Machine-learning estimates, not calculations

WC-type ZrTe(10-11)/hexagonal Hf5Ge3(0001) interface
functional: ML-estimated r2SCAN+rVV10
ideal work of separation: 2.39 J/m2

orthorhombic Pt2Ge3(100)/cubic SrF2(111) interface
functional: ML-estimated r2SCAN+rVV10
remark: this method failed a lab check: work of separation
ideal work of separation: 0.44 J/m2

cubic Ca(111)/cubic BAs(110) interface
functional: ML-estimated r2SCAN+rVV10
remark: this method failed a lab check: work of separation
ideal work of separation: 1.92 J/m2

tetragonal KN3(112)/tetragonal CdSiAs2(110) interface
functional: ML-estimated r2SCAN+rVV10
ideal work of separation: 0.34 J/m2

cubic TaN(100)/cubic ScAl3(111) interface
functional: ML-estimated r2SCAN+rVV10
ideal work of separation: 2.1 J/m2

I4/mmm Hf3Te2(001) on I23 Bi12GeO20(100)
functional: ML-estimated r2SCAN+rVV10
remark: this method failed a lab check: work of separation
ideal work of separation: 0.33 J/m2

cubic Yb(111)/hexagonal MoS2(0001) interface
functional: ML-estimated r2SCAN+rVV10
remark: this method failed a lab check: work of separation
ideal work of separation: 1.36 J/m2

tetragonal Zr5Te4(110)/cubic PbTiO3(100) interface
functional: ML-estimated r2SCAN+rVV10
remark: this method failed a lab check: work of separation
ideal work of separation: 1.45 J/m2